Machine-learning estimates, not calculations

Calculations on P212121 Ag2GeO3(001) on I4/mmm Na2HgO2(110) with ML-r2SCAN+rVV10 yield a work per unit area to separate the interface into two free surfaces of 0.91 J/m².

With ML-r2SCAN+rVV10, we obtain for TiAl$_{3}$(112) on top of Cr$_{2}$AlC(0001) a work per unit area to separate the interface into two free surfaces of 5.04 J/m².

With ML-r2SCAN+rVV10, we obtain for LaPb$_{3}$(111) on top of V$_{2}$O$_{5}$(001) (remark: this method failed a lab check: work of separation) a work per unit area to separate the interface into two free surfaces of 1.63 J/m².

With ML-r2SCAN+rVV10, we obtain for CoAl(100) on top of CoAl$_{2}$O$_{4}$(110) (remark: this method failed a lab check: work of separation) a work per unit area to separate the interface into two free surfaces of 2.42 J/m².

With ML-r2SCAN+rVV10, we obtain for P6/mmm AlB2(0001) on I4/mcm V5Si3(101) a work per unit area to separate the interface into two free surfaces of 3.92 J/m².

With ML-r2SCAN+rVV10, we obtain for Ra(100) on top of TaN(10$\bar{1}$0) (P$\bar{6}$m2) a work per unit area to separate the interface into two free surfaces of 1.37 J/m².

Calculations on Rb$_{2}$P$_{3}$(111) on top of BaS(100) with ML-r2SCAN+rVV10 yield a work per unit area to separate the interface into two free surfaces of 0.35 J/m².

Calculations on I4/mcm CoSn2(100) on Im-3m Nb(110) with ML-r2SCAN+rVV10 yield a work per unit area to separate the interface into two free surfaces of 2.65 J/m².

With ML-r2SCAN+rVV10, we obtain for BiOI(001) on top of CuInSe$_{2}$(110) a work per unit area to separate the interface into two free surfaces of 0.24 J/m².

Calculations on LaCuO$_{2}$(01$\bar{1}$2) on top of ScAlN$_{2}$(100) [wurtzite (11-20)] with ML-r2SCAN+rVV10 yield a work per unit area to separate the interface into two free surfaces of 1.4 J/m².

Calculations on Pm-3n Nb3Pt(110) on I-4 Cu2ZnSnS4(100) with ML-r2SCAN+rVV10 (remark: this method failed a lab check: work of separation) yield a work per unit area to separate the interface into two free surfaces of 3.07 J/m².

Calculations on CoGe(001) on top of AgLaOS(001) with ML-r2SCAN+rVV10 (remark: this method failed a lab check: work of separation) yield a work per unit area to separate the interface into two free surfaces of 2.3 J/m².

Calculations on Zn(0001) on top of HfS$_{2}$(0001) with ML-r2SCAN+rVV10 (remark: this method failed a lab check: work of separation) yield a work per unit area to separate the interface into two free surfaces of 0.44 J/m².

Calculations on Er(10$\bar{1}$1) on top of HgIn(10$\bar{1}$4) with ML-r2SCAN+rVV10 yield a work per unit area to separate the interface into two free surfaces of 2.5 J/m².

With ML-r2SCAN+rVV10, we obtain for Co$_{2}$MnSn(111) on top of CaCd$_{2}$Sb$_{2}$(0001) (remark: this method failed a lab check: work of separation) a work per unit area to separate the interface into two free surfaces of 2.09 J/m².

With ML-r2SCAN+rVV10, we obtain for Im-3m Nb(100) on Fm-3m LaMg3(100) a work per unit area to separate the interface into two free surfaces of 2.69 J/m².

With ML-r2SCAN+rVV10, we obtain for P-3m1 Ni2In3(10-10) on Cmcm CaTi2O4(001) a work per unit area to separate the interface into two free surfaces of 1.62 J/m².

With ML-r2SCAN+rVV10, we obtain for Ge(110) on top of tetragonal PbTiO$_{3}$(100) a work per unit area to separate the interface into two free surfaces of 0.83 J/m².

With ML-r2SCAN+rVV10, we obtain for RuAl(110)/MoB$_{2}$(01$\bar{1}$2) (remark: this method has passed no lab check, and failed one on pairs that react) a reversible work per unit area to separate the interface into two free surfaces of 3.94 J/m².

Calculations on Fm-3m CsF(100) on Pm-3m BaZrO3(100) with ML-r2SCAN+rVV10 yield a work per unit area to separate the interface into two free surfaces of 1.61 J/m².

With ML-r2SCAN+rVV10, we obtain for P4/mmm Ba2Nb5O9(001) on P4/mbm RbAlF4(001) (remark: this method failed a lab check: work of separation) a work per unit area to separate the interface into two free surfaces of 0.26 J/m².

With ML-r2SCAN+rVV10, we obtain for Ta$_{4}$AlC$_{3}$(0001) on top of CaAgAs(10$\bar{1}$0) (remark: this method failed a lab check: work of separation) a work per unit area to separate the interface into two free surfaces of 2.99 J/m².

With ML-r2SCAN+rVV10, we obtain for Ni(111)/B-terminated NbB$_{2}$(0001) (remark: this method has passed no lab check, and failed one on pairs that react) a reversible work per unit area to separate the interface into two free surfaces of 4.73 J/m².

Calculations on Pd$_{7}$Se$_{4}$(100) on top of Cu$_{3}$Au(100) with ML-r2SCAN+rVV10 yield a work per unit area to separate the interface into two free surfaces of 2.87 J/m².

With ML-r2SCAN+rVV10, we obtain for WSe$_{2}$(0001) on top of Cs$_{2}$SnCl$_{6}$(111) a work per unit area to separate the interface into two free surfaces of 0.25 J/m².

With ML-r2SCAN+rVV10, we obtain for NbIr(100) on top of Mg$_{2}$SiO$_{4}$(101) (remark: this method failed a lab check: work of separation) a work per unit area to separate the interface into two free surfaces of 2.17 J/m².

With ML-r2SCAN+rVV10, we obtain for TiO(001) on top of TiAl$_{3}$(112) a work per unit area to separate the interface into two free surfaces of 2.28 J/m².

Calculations on W(110) on Cu2O(111) (cuprite structure) with ML-r2SCAN+rVV10 (remark: this method failed a lab check: a work of adhesion's change between two substrates) yield a reversible work per unit area to separate the interface into two free surfaces of 3.21 J/m².

With ML-r2SCAN+rVV10, we obtain for NdSe(100) on top of Ti$_{2}$GaC(0001) a work per unit area to separate the interface into two free surfaces of 2.24 J/m².

With ML-r2SCAN+rVV10, we obtain for NbP(101) on top of Al$_{4}$C$_{3}$(0001) (remark: this method failed a lab check: work of separation) a work per unit area to separate the interface into two free surfaces of 1.32 J/m².

Calculations on Cu(111)/CaSnO$_{3}$(001) with ML-r2SCAN+rVV10 (remark: this method failed a lab check: a work of adhesion's change between two substrates) yield a reversible work per unit area to separate the interface into two free surfaces of 1.45 J/m².

With ML-r2SCAN+rVV10, we obtain for Ti$_{2}$Se(010) on top of Tm(0001) a work per unit area to separate the interface into two free surfaces of 3.01 J/m².